Machine-learning estimates, not calculations

We ran estimated r2SCAN+rVV10 on cubic Yb(100) on top of hexagonal Zr5Si3(10-10) and found that its W_sep is 2.03 J m-2.
We ran estimated r2SCAN+rVV10 on orthorhombic BaAg2(011) on top of cubic LaMg2(100) and found that its W_sep is 1.23 J m-2.